the interface of In0.5Al0.375Ga0.125As with InxAl1−xP (x = 0.5625) (substrate: In0.75Al0.25P(110)) was studied in ML-HSE06+SOC (remark: this method failed a lab check), where its valence band step from In0.5625Al0.4375P to In0.5Al0.375Ga0.125As equals 0.55 eV.
Within ML-HSE06+SOC, the interface of Si1−xGex (x = 0.6875) with Si1−xGex (x = 0.4375) (substrate: Si0.5Ge0.5(001)) (remark: this method failed a lab check) is found to have a valence band step from Si0.5625Ge0.4375 to Si0.3125Ge0.6875 of 0.24 eV.
the interface of In0.375Al0.625As0.3125Sb0.6875 with Hg0.625Mg0.375Se0.75Te0.25 (substrate: GaSb(001)) was studied in ML-HSE06+SOC (remark: this method failed a lab check), where its valence band step from Hg0.625Mg0.375Se0.75Te0.25 to In0.375Al0.625As0.3125Sb0.6875 equals 0.60 eV.
Within ML-HSE06+SOC, the interface of GaAs1−xSbx (x = 0.5625) with In0.1875Ga0.8125As0.8125P0.1875 (substrate: In0.375Al0.625As(001)) (remark: this method failed a lab check) is found to have a valence band step from In0.1875Ga0.8125As0.8125P0.1875 to GaAs0.4375Sb0.5625 of 0.48 eV.
the interface of AlAs1−xPx (x = 0.125) with AlAs (substrate: InP(001)) was studied in ML-HSE06+SOC (remark: this method failed a lab check), where its valence band step from AlAs to AlAs0.875P0.125 equals -0.02 eV.
the interface of Hg0.5Cd0.5Se0.6875Te0.3125 with In0.75Al0.25As0.875Sb0.125 (substrate: InP(001)) was studied in ML-HSE06+SOC (remark: this method failed a lab check), where its valence band step from In0.75Al0.25As0.875Sb0.125 to Hg0.5Cd0.5Se0.6875Te0.3125 equals -0.07 eV.
Within ML-HSE06+SOC, the interface of GaAs with Cd0.375Zn0.625Te0.0625Se0.9375 (substrate: GaAs(001)) (remark: this method failed a lab check) is found to have a valence band step from Cd0.375Zn0.625Te0.0625Se0.9375 to GaAs of 0.63 eV.
Within ML-HSE06+SOC, In0.125Ga0.875N/InN on ZnO(0001) (remark: this method failed a lab check) is found to have a valence band step from InN to In0.125Ga0.875N of -0.66 eV.
the interface of InP with Al0.5Ga0.5As0.4375Sb0.5625 (substrate: In0.5Al0.5As(001)) was studied in ML-HSE06+SOC (remark: this method failed a lab check), where its valence band step from Al0.5Ga0.5As0.4375Sb0.5625 to InP equals -0.69 eV.
In0.6875Ga0.3125As0.8125P0.1875/Zn0.5625Cd0.4375S on InP(001) was studied in ML-HSE06+SOC (remark: this method failed a lab check), where its valence band step from Zn0.5625Cd0.4375S to In0.6875Ga0.3125As0.8125P0.1875 equals 1.13 eV.
GaSb/Zn0.1875Cd0.8125Se on InAs0.8125Sb0.1875(110) was studied in ML-HSE06+SOC (remark: this method failed a lab check), where its valence band step from Zn0.1875Cd0.8125Se to GaSb equals 1.44 eV.
the interface of In0.4375Al0.125Ga0.4375As with GaAs1−xPx (x = 0.3125) (substrate: InP(001)) was studied in ML-HSE06+SOC (remark: this method failed a lab check), where its valence band step from GaAs0.6875P0.3125 to In0.4375Al0.125Ga0.4375As equals -0.17 eV.